Machine-learning estimates for possibly hypothetical materials (not calculations):

| crystal | method | remark | result |
|---|---|---|---|
| KTa0.25Nb0.75O3/SrHfO3 on NdScO3(001) | an ML model of a dielectric-dependent hybrid+SOC | this method failed a lab check | VBO (KTa0.25Nb0.75O3 relative to SrHfO3) 0.48 eV |
| KTa0.75Sb0.25O3/Sr0.5Pb0.5TiO3 heterojunction, coherently strained to (001)-oriented NaNbO3 | an ML model of a dielectric-dependent hybrid+SOC | this method failed a lab check | VBO (KTa0.75Sb0.25O3 relative to Sr0.5Pb0.5TiO3) -1.68 eV |
| LaAl0.5Lu0.5O3/Ba0.5Ca0.5SnO3 heterojunction, coherently strained to (001)-oriented LaInO3 | an ML model of a dielectric-dependent hybrid+SOC | this method failed a lab check | VBO (LaAl0.5Lu0.5O3 relative to Ba0.5Ca0.5SnO3) 0.90 eV |
| K0.5Ag0.5TaO3/BaZrO3 heterojunction, coherently strained to (001)-oriented BaSnO3 | an ML model of a dielectric-dependent hybrid+SOC | this method failed a lab check | VBO (K0.5Ag0.5TaO3 relative to BaZrO3) 0.52 eV |
| β-Ga2O3/β-Al0.25Ga1.75O3 heterojunction, coherently strained to (001)-oriented β-Al1.5In0.5O3 | an ML model of a dielectric-dependent hybrid+SOC | this method failed a lab check | VBO (β-Ga2O3 relative to β-Al0.25Ga1.75O3) -0.01 eV |
| SrSnO3/BiScO3 heterojunction, coherently strained to (001)-oriented BaSn0.5Ti0.5O3 | an ML model of a dielectric-dependent hybrid+SOC | this method failed a lab check | VBO (SrSnO3 relative to BiScO3) -1.40 eV |
| β-AlGaO3/β-In0.25Ga1.75O3 heterojunction, coherently strained to (001)-oriented β-Al1.25Ga0.75O3 | an ML model of a dielectric-dependent hybrid+SOC | this method failed a lab check | VBO (β-AlGaO3 relative to β-In0.25Ga1.75O3) -0.19 eV |
| β-In0.25Ga1.75O3/β-Al0.75Ga1.25O3 on β-Al0.5In0.5GaO3(001) | an ML model of a dielectric-dependent hybrid+SOC | this method failed a lab check | VBO (β-In0.25Ga1.75O3 relative to β-Al0.75Ga1.25O3) 0.00 eV |
| PbHf0.25Sn0.75O3/PbZr0.25Ti0.75O3 on PrScO3(001) | an ML model of a dielectric-dependent hybrid+SOC | this method failed a lab check | VBO (PbHf0.25Sn0.75O3 relative to PbZr0.25Ti0.75O3) -0.37 eV |
| NaTa0.5Sb0.5O3/CaTiO3 heterojunction, coherently strained to (001)-oriented CaTiO3 | an ML model of a dielectric-dependent hybrid+SOC | this method failed a lab check | VBO (NaTa0.5Sb0.5O3 relative to CaTiO3) -0.86 eV |
| Ba0.5Sr0.5TiO3/K0.5Na0.5NbO3 heterojunction, coherently strained to (001)-oriented KNbO3 | an ML model of a dielectric-dependent hybrid+SOC | this method failed a lab check | VBO (Ba0.5Sr0.5TiO3 relative to K0.5Na0.5NbO3) 0.16 eV |
| β-Al0.75Ga1.25O3/β-Al1.5In0.25Ga0.25O3 heterojunction, coherently strained to (010)-oriented β-Al0.25Ga1.75O3 | an ML model of a dielectric-dependent hybrid+SOC | this method failed a lab check | VBO (β-Al0.75Ga1.25O3 relative to β-Al1.5In0.25Ga0.25O3) 0.22 eV |
| β-Al1.25In0.5Ga0.25O3/β-AlIn0.25Ga0.75O3 heterojunction, coherently strained to (010)-oriented β-Al0.75Ga1.25O3 | an ML model of a dielectric-dependent hybrid+SOC | this method failed a lab check | VBO (β-Al1.25In0.5Ga0.25O3 relative to β-AlIn0.25Ga0.75O3) -0.03 eV |
| β-In0.5Ga1.5O3/β-AlIn0.25Ga0.75O3 heterojunction, coherently strained to (001)-oriented β-Al0.25Ga1.75O3 | an ML model of a dielectric-dependent hybrid+SOC | this method failed a lab check | VBO (β-In0.5Ga1.5O3 relative to β-AlIn0.25Ga0.75O3) 0.29 eV |
| BaSn0.25Ti0.75O3/NaTa0.5Sb0.5O3 on KTa0.5Nb0.5O3(001) | an ML model of a dielectric-dependent hybrid+SOC | this method failed a lab check | VBO (BaSn0.25Ti0.75O3 relative to NaTa0.5Sb0.5O3) 0.45 eV |
| SrZr0.25Sn0.75O3/KTa0.25Nb0.75O3 heterojunction, coherently strained to (001)-oriented LaScO3 | an ML model of a dielectric-dependent hybrid+SOC | this method failed a lab check | VBO (SrZr0.25Sn0.75O3 relative to KTa0.25Nb0.75O3) -0.68 eV |